Within ML-r2SCAN shifted to the HSE06 gap, TiFr<sub>2</sub>F<sub>6</sub> in #9 is found to have a refractive index at 589 nm (along c) of 1.57.

Cs2NaNbSe4 in I-42m was studied in ML-r2SCAN+rVV10 shifted to the HSE06 gap, where its refractive index at 589 nm (along c) equals 2.39.

Within ML-r2SCAN shifted to the HSE06 gap, BiGd<sub>3</sub>Ca<sub>2</sub>SO<sub>7</sub> in #4 is found to have a refractive index at 589 nm (along c) of 2.21.

Within ML-r2SCAN shifted to the HSE06 gap, MnCuKS<sub>2</sub> in #119 is found to have a refractive index at 589 nm (along c) of 2.32.

Within ML-r2SCAN shifted to the HSE06 gap, Ca2ZrF8 in I-42m is found to have a refractive index at 589 nm (along c) of 1.50.

Tl<sub>2</sub>GeIBrCl<sub>2</sub> in #107 was studied in ML-r2SCAN+rVV10 shifted to the HSE06 gap, where its refractive index at 589 nm (along c) equals 2.57.

pyromorphite (lead chlorophosphate) was studied in ML-r2SCAN shifted to the HSE06 gap, where its refractive index at 589 nm (along c) equals 2.05.

Within ML-r2SCAN+rVV10 shifted to the HSE06 gap, Rb<sub>5</sub>ZrSi<sub>3</sub>Ag<sub>3</sub>As<sub>8</sub> in #67 is found to have a refractive index at 589 nm (along c) of 3.55.

IrAgRb<sub>2</sub>H<sub>6</sub> in #15 was studied in ML-r2SCAN shifted to the HSE06 gap+SOC, where its refractive index at 589 nm (along c) equals 2.04.

Cs5VBi2 in R-3m was studied in ML-r2SCAN shifted to the HSE06 gap+SOC, where its refractive index at 589 nm (along c) equals 2.87.

Within ML-r2SCAN shifted to the HSE06 gap, Bi<sub>5</sub>Y<sub>3</sub>O<sub>12</sub> in #42 is found to have a refractive index at 589 nm (along c) of 2.34.

LuKSiS<sub>4</sub> in #4 was studied in ML-r2SCAN+rVV10 shifted to the HSE06 gap, where its refractive index at 589 nm (along c) equals 2.20.

Th<sub>2</sub>Cu<sub>2</sub>H<sub>4</sub>PdS<sub>6</sub> in #12 was studied in ML-r2SCAN shifted to the HSE06 gap, where its refractive index at 589 nm (along c) equals 3.30.

Within ML-r2SCAN+rVV10 shifted to the HSE06 gap, copper(II) tungstate in #74 is found to have a refractive index at 589 nm (along c) of 2.03.

Within ML-r2SCAN+U shifted to the HSE06 gap, nickel(II) tungstate in #74 is found to have a refractive index at 589 nm (along c) of 2.11.

Within ML-r2SCAN+U shifted to the HSE06 gap, CePaO4 in R-3m is found to have a refractive index at 589 nm (along c) of 2.30.

Within ML-r2SCAN shifted to the HSE06 gap, La2Cu2O5 in Pbam is found to have a refractive index at 589 nm (along c) of 2.68.

Within ML-r2SCAN shifted to the HSE06 gap, SrKP<sub>3</sub>O<sub>9</sub> in #188 is found to have a refractive index at 589 nm (along c) of 1.52.

AlNa<sub>2</sub>LiO<sub>3</sub> in #62 was studied in ML-r2SCAN shifted to the HSE06 gap, where its refractive index at 589 nm (along c) equals 1.60.

Within ML-r2SCAN+U shifted to the HSE06 gap, Co<sub>3</sub>Ca<sub>2</sub>CuF<sub>8</sub> in #160 is found to have a refractive index at 589 nm (along c) of 1.66.

Within ML-r2SCAN+rVV10 shifted to the HSE06 gap, K4Ru2OBr10 in I4/mmm is found to have a refractive index at 589 nm (along c) of 2.70.

Sc<sub>2</sub>InIO<sub>8</sub> in #65 was studied in ML-r2SCAN shifted to the HSE06 gap, where its refractive index at 589 nm (along c) equals 2.03.

Within ML-r2SCAN shifted to the HSE06 gap, Be2AlCN in P3m1 is found to have a refractive index at 589 nm (along c) of 2.50.

Within ML-r2SCAN+rVV10 shifted to the HSE06 gap, HgIn<sub>2</sub>AlBaBO<sub>8</sub> in #14 is found to have a refractive index at 589 nm (along c) of 2.01.

Ba4Sr8P3S6Cl3 in I4/mmm was studied in ML-r2SCAN+rVV10 shifted to the HSE06 gap, where its refractive index at 589 nm (along c) equals 2.47.

Within ML-r2SCAN+rVV10 shifted to the HSE06 gap, Rb2MgZnAs2 in P-4m2 is found to have a refractive index at 589 nm (along c) of 2.99.

Within ML-r2SCAN+rVV10 shifted to the HSE06 gap, Cs<sub>6</sub>Te<sub>2</sub>Se in #71 is found to have a refractive index at 589 nm (along c) of 2.04.

Within ML-r2SCAN shifted to the HSE06 gap, ZrMg<sub>2</sub>S<sub>4</sub> in #63 is found to have a refractive index at 589 nm (along c) of 2.98.

Within ML-r2SCAN shifted to the HSE06 gap, KIrF6 in R-3m is found to have a refractive index at 589 nm (along c) of 1.70.

Within ML-r2SCAN shifted to the HSE06 gap, CdDy<sub>2</sub>BaO<sub>5</sub> in #166 is found to have a refractive index at 589 nm (along c) of 2.03.

C<sub>10</sub>H<sub>12</sub>N<sub>2</sub>O<sub>5</sub> in #4 was studied in ML-r2SCAN+rVV10 shifted to the HSE06 gap, where its refractive index at 589 nm (along c) equals 1.73.

La<sub>4</sub>POS<sub>6</sub> in #31 was studied in ML-r2SCAN shifted to the HSE06 gap, where its refractive index at 589 nm (along c) equals 2.74.